These calculated values have been blurred a little, so none is exact.

The predicted binding energy (positive if they attract) (Au_Si(0) + B_Si(-1) → Au_Si–B_Si(-1)) for Au on Si's site next to B on Si's site in diamond cubic Si (Fd-3m), using approximate r²SCAN, is 0.05 eV.
The short answer is that the approximate r²SCAN binding energy (positive if they attract) (Zr_Hf(0) + v_O(+2) → Zr_Hf–v_O(+2)) for a Zr-for-Hf substitution next to an O vacancy (Zr_Hf–V_O) in ferroelectric orthorhombic HfO2 is about 0.07 eV.
Here the binding energy (positive if they attract) (Fermi level at mid-gap) for a B-for-Si substitution next to a F-for-O substitution (B_Si–F_O) in Si2N2O (Cmc21, No. 36) is given by approximate HSE as 2.4 eV.
Based on approximate r²SCAN, the binding energy (positive if they attract) (Ti_Hf(-1) + Y_Hf(-1) → Ti_Hf–Y_Hf(-2)) for a Ti-for-Hf substitution next to an Y-for-Hf substitution (Ti_Hf–Y_Hf) in ferroelectric orthorhombic HfO2 is estimated at -0.2 eV.
